Surrogate-model predictions

- P4/mmm TiAl(001) on P21/m ZrTe3(001): surrogate r²SCAN+rVV10 work of separation 2.8 J m-2
- hexagonal BaAg$_{5}$(11$\bar{2}$1) on a fcc Cu(111) substrate: surrogate r²SCAN+rVV10 work of separation 2.1 J m-2
- Ccce AuSn4(010) on P4/nmm AgLaOS(001): surrogate r²SCAN+rVV10 (remark: this method failed a lab check: work of separation) work of separation 1.2 J m-2
- R-3 NiTiO3(10-11) on I-42d SiO2(001): surrogate r²SCAN+rVV10 work of separation 2.7 J m-2
- fcc Pd(111) on a HfO$_{2}$(010) (Pbca) substrate: surrogate r²SCAN+rVV10 (remark: this method failed a lab check: work of separation) work of separation 1.6 J m-2
- D0a TaNi$_{3}$(001) on a tetragonal ScVO$_{4}$(110) substrate: surrogate r²SCAN+rVV10 (remark: this method failed a lab check: work of separation) work of separation 1.5 J m-2
- fcc Pt(111) on a skutterudite IrAs$_{3}$(110) substrate: surrogate r²SCAN+rVV10 (remark: this method failed a lab check: work of separation) work of separation 2.9 J m-2
- cubic V(110)/tetragonal K2PtCl4(100) interface: surrogate r²SCAN+rVV10 (remark: this method failed a lab check: work of separation) work of separation 1.3 J m-2
- hexagonal Nb$_{4}$AlC$_{3}$(0001) on a hexagonal Zn(0001) substrate: surrogate r²SCAN+rVV10 work of separation 3.2 J m-2
- spinel ZnAl$_{2}$S$_{4}$(100) on a trigonal CdAs$_{2}$O$_{6}$(10$\bar{1}$2) substrate: surrogate r²SCAN+rVV10 work of separation 0.7 J m-2
- orthorhombic YGe$_{3}$(001) on a rhombohedral RbDyO$_{2}$(0001) substrate: surrogate r²SCAN+rVV10 (remark: this method failed a lab check: work of separation) work of separation 0.3 J m-2
- hexagonal Sr$_{3}$GaN$_{3}$(0001) on a cubic ZnS(111)B substrate: surrogate r²SCAN+rVV10 work of separation 1.4 J m-2